# A fitted model's guesses for possibly hypothetical materials

When monoclinic MgV₂Co₃Sb₃(010) (Cc) is calculated with ML-r2SCAN meta-GGA, the ionization potential is 4.31 eV.

We ran ML-r2SCAN+rVV10 on hexagonal Rb₂VNbTe₄(101̄1) (P6̄m2) and found that its ionization potential is 3.30 eV.

When orthorhombic Mg₄HgAs₃I₁₆(100) (Imm2) is calculated with ML-r2SCAN+U, the ionization potential is 6.12 eV.

When monoclinic CuHg₃AlO₅(102̄) (P2₁) is calculated with ML-r2SCAN meta-GGA, the ionization potential is 5.99 eV.

When cubic ScN(100) (Fm3̄m) is calculated with ML-r2SCAN meta-GGA, the ionization potential is 3.69 eV.

When orthorhombic SrCO₃(010) (Cmcm) is calculated with ML-r2SCAN meta-GGA, the ionization potential is 5.82 eV.

We ran ML-r2SCAN+D4 on orthorhombic La₃NSe₃(100) (Pnma) and found that its ionization potential is 4.97 eV.

We ran ML-r2SCAN+U on rhombohedral Mn₂InCoO₆(101̄4) (R3̄m) and found that its ionization potential is 5.69 eV.